Approximate values: calculated results with some random noise added.

Note that the approximate hybrid DFT (HSE06) highest saddle-point energy for solute jumps for Bi migration by the vacancy mechanism in SiC (P63mc, 4H, on Si's site, paired with a vacancy of Si, charge -2, unpaired electrons: 1) is about 1.90 eV.
The predicted highest saddle-point energy for solute jumps for vacancy-mediated aluminum diffusion on the hafnium sublattice in hafnia (Pca21, orthorhombic, polar orthorhombic, q=-5) (remark: The guest and the vacancy have formal charges of one sign, so they may repel, and be kept together only by the definition), using approximate DFT (r2SCAN), is 1.3 eV.
For vacancy-mediated palladium diffusion on the tungsten sublattice in tungsten, the highest saddle-point energy for solute jumps expected from approximate DFT (r2SCAN) is about 0.85 eV.
For a system consisting of Ga migration by the vacancy mechanism in TiN (Fm-3m, rock-salt, on Ti's site, paired with a vacancy of Ti) (remark: The lowest form has the vacancy as far from the guest as the definition allows, so they may repel, and be kept together only by the definition), the approximate DFT (r2SCAN) highest saddle-point energy for solute jumps is 1.50 eV.
Note that the approximate DFT (r2SCAN) highest saddle-point energy for solute jumps for vacancy-mediated calcium diffusion on the indium sublattice in indium(III) phosphide (q=-4) (remark: The guest and the vacancy have formal charges of one sign, so they may repel, and be kept together only by the definition) is 0.3 eV.
